These notes report only estimates from a machine-learned model of what the named methods would give, not calculations or measurements. Some random noise has been added.

The surrogate DFT (r2SCAN) dopant segregation energy (positive if the dopant prefers the semiconductor interior to every interface site) for an interstitial Na atom at the boundary between Si(111) and a film of PtIn2 (remark: an idealized interface) is -1.9 eV.
What does surrogate DFT (r2SCAN) give for the interface segregation energy (referenced to the dopant inside the semiconductor, negative if the best interface site attracts it) of the Zr_i defect at the junction of W and Si(110) (remark: an idealized interface)? about -2.6 eV.
The surrogate DFT (r2SCAN) segregation energy per dopant atom for an interface between Ni and Si(001) containing one vanadium atom in an interstitial position (remark: an idealized interface) is -2.7 eV.
Note that the surrogate DFT (r2SCAN) bulk-to-interface segregation energy for the Sc interstitial at the interface of Nb5Si3 (relaxed from COD 1528784) on Ge(111) (remark: an idealized interface) is about -1.9 eV.
Applied to substitutional Sb on the Si site at the interface of GdSi on SiGe(001) (remark: an idealized interface), surrogate DFT (r2SCAN) gives the interface segregation energy (referenced to the dopant inside the semiconductor, negative if the best interface site attracts it) as about -2.25 eV.
Estimated segregation energy (dopant energy at the best interface site minus that inside the semiconductor) for the H_i defect at the plane of contact between Cr3Si and Si(110) (remark: an idealized interface) (surrogate DFT (r2SCAN)): about -1.5 eV.
